# Machine-learning estimates for possibly hypothetical materials (not first-principles results)

Calculations on SrB2C2 (space group I4/mcm) with ML-r²SCAN yield a splitting of the top two valence bands of 0.560 eV.

With ML-r²SCAN, we obtain for Pb5Zn2S (space group I4/mcm) an elastic stiffness constant C66 of 15.5 GPa.

With ML-HSE06 with spin–orbit coupling, we obtain for Ge/In0.9375Ga0.0625P on In0.25Ga0.75As(001) an estimated bandgap of the second layer of 1.44 eV.

With ML-r²SCAN, we obtain for GaIn8 (space group I4/mmm) a Debye characteristic temperature of 103 K.

Calculations on CuScAlO4 (space group P21) with ML-r2SCAN+U yield a maximum spin moment within an atomic sphere of 0.66 μ_B.

Calculations on Zr5Ti5Co2Si2P4 (space group Cmce) with ML-r²SCAN yield a volume of 15.9 Å³/atom.

Calculations on PtAgAuZn (space group P4mm) with ML-r²SCAN yield an interband part of Im ε(ω) at a photon energy of 1.5 eV of 16.6.

With ML-r²SCAN, we obtain for Al6Fe4Mo15C30 (space group Cmcm) a density of 6.58 g/cm³.

Calculations on LaCaPS (space group R-3m) with ML-r²SCAN yield a mh* (ab plane) of 1.32 m_e.

Calculations on a neutral Fe monovacancy (V_Fe) in LaFe3 (space group Pm-3m) (Fe-rich) with ML-r²SCAN yield a formation energy before relaxation of 0.85 eV.

With ML-r²SCAN, we obtain for Pd3BBi (space group Pm-3m) a shear wave velocity of 1.48 km s⁻¹.

With ML-DD-r2SCANH with spin-orbit coupling, we obtain for Ba2Te3O10 (space group C2/m) a minimum direct energy gap less the fundamental gap with the dielectric-dependent hybrid DD-r²SCANH of 0.152 eV.

With ML-r²SCAN, we obtain for Cr3AuO (space group Pm-3m) a Debye characteristic temperature of 413 K.

With ML-r2SCAN+rVV10, we obtain for Ba2Cd2As2O (space group P6_3/mmc) an electron eff. mass (ab plane) of 0.082 m_e.

With ML-r²SCAN, we obtain for ZrTiAl3Se11 (space group R-3m) a vibrational Helmholtz energy A_vib at 600 K of -164 meV per atom.

Calculations on KV4Te8 (space group I4/m) with ML-r²SCAN yield an atomisation energy per atom of 3.48 eV atom⁻¹.

With ML-r2SCAN shifted to the HSE06 gap, we obtain for ScAl(AsO4)2 (space group I-4m2) a refractive index at 589 nm of 1.88.

Calculations on Sr2GdOsO6 (space group P2_1/c) with ML-r²SCAN yield a slope of Eg versus pressure of -10 meV/GPa.

With ML-r²SCAN, we obtain for Hf4Rh2SbAs (space group Pm) an electronic density of states N(EF) with SO coupling of 0.599 per eV per atom.

With ML-r2SCAN with spin–orbit coupling, we obtain for ScNbO4 (space group P2/c) a conduction-band spin splitting Δc of 0.0 meV.

Calculations on Sc3Ni (space group Pnma) with ML-r²SCAN yield an electronic density of states at the Fermi level N(EF) of 0.96 per eV per atom.

Calculations on Sc2AlN (space group Cmcm) with ML-r²SCAN yield an unscreened intraband plasma energy of 3.38 eV.

With ML-HSE06 with spin–orbit coupling, we obtain for the GaP/AlxGa1−xP (x = 0.3125) heterojunction (substrate: InP(001)) an estimated bandgap of the second layer of 0.98 eV.

Calculations on Mn2AlGe2 (space group Cm) with ML-r²SCAN yield a maximum spin moment within an atomic sphere of 3.11 μ_B.

With ML-r2SCAN with spin–orbit coupling, we obtain for Si12H10F3Br3O (space group P-1) a conduction-band spin splitting Δc of 0.0 meV.

Calculations on Th2NiAu3Sn4 (space group P-4m2) with ML-r²SCAN yield a smallest eigenvalue of the unscreened plasma frequency tensor of 2.54 eV.

Calculations on Cu4Si3 (space group R-3m) with ML-r²SCAN yield a minimum plasma energy ħω_p of 6.12 eV.

With ML-r2SCAN with HSE06 band edges, we obtain for Zn on the Mg site (Zn_Mg) in MgB2C2 (space group Cmce) (in the growth that favours it most) (remark: further charges may be stable) a defect formation energy ΔHD,q (q = +1, EF = EV) of 1.01 eV.

Calculations on Cs3Ta3V3Sb4O18 (space group P-1) with ML-r2SCAN+rVV10 shifted to the HSE06 gap yield a nc(589 nm) of 2.17.

Calculations on the Zn0.4375Cd0.5625Se0.75Te0.25/AlSb heterojunction (substrate: In0.0625Al0.9375Sb(001)) with ML-HSE06 with spin–orbit coupling yield an estimated bandgap of the first layer of 1.21 eV.

Calculations on SrTi(AsO4)2 (space group C2/c) with ML-r²SCAN yield a TD derived from the average phonon frequency of 761 K.

Calculations on SiTeO4 (space group P2_1/m) with ML-r²SCAN yield an atomisation energy per atom of 5.03 eV atom⁻¹.